Rough figures, taken from calculations and perturbed at random.

Next is Mo interstitial migration in garnet Y3Al5O12 (Ia-3d, +3 charge state, unpaired electrons: 3), where approximate r2SCAN puts the migration barrier (in all three dimensions) at 1.8 eV.
What does approximate PBE0 give for the binding energy (positive if they attract) (Sc_Hf(0) + Zr_Hf(0) → Sc_Hf–Zr_Hf(0)) of Sc on Hf's site next to Zr on Hf's site in HfO2 (Pca21)? 0.3 eV.
When the N-Ge pair (N_O–Ge_La) in hexagonal lanthanum sesquioxide is treated with approximate HSE06, the transition level below conduction band (+2/0) is about 2.72 eV.
System: the F-Ba pair (F_i–Ba_Hf) in monoclinic hafnium(IV) oxide (P21/c) (remark: Ba_Hf–F_i can rearrange into a lower defect; F_i can rearrange into a lower defect); functional: approximate r2SCAN; binding energy (positive if they attract) (Ba_Hf(-2) + F_i(-1) → Ba_Hf–F_i(-3)): 0.7 eV.
Entry for ZrSeS on PtSeS (remark: this method failed a lab check: barrier for holes): approximate r²SCAN+rVV10 with HSE06 band edges hole barrier from the lower sheet into the upper = -0.78 eV.
